Machine-learning estimates, not calculations

Task: estimate the ML-r2SCAN+rVV10 result for TaON(100)/ferroelectric orthorhombic HfO2(100).
Answer: interface separation energy 3.1 J m⁻²